# ML estimates for known or invented materials (not first-principles results)

cubic InP(111)B/cubic GaP(110) heterojunction | ML-r2SCAN+rVV10 with HSE06 band edges | valence band step from GaP to InP: 0.09 eV